Compound, Symmetry, Case, Functional, Result
6H-perovskite Ru2ZnBa3O9, -, "(10-10)-oriented surface, from the bulk band edges", ML-HSE06 hybrid DFT, valence band maximum below the vacuum level 5.10 eV
rhombohedral Al3MnNb2, R-3m, (11-20)-oriented surface, ML-r²SCAN+rVV10, electron work function 4.40 eV